compound & symmetry & method & optical dielectric constant \\
\hline
CsSr2BeSiF11 & P-1 & ML-r2SCAN & 2.05 \\
TlLaS2 & R-3m & ML-HSE06 & 6.19 \\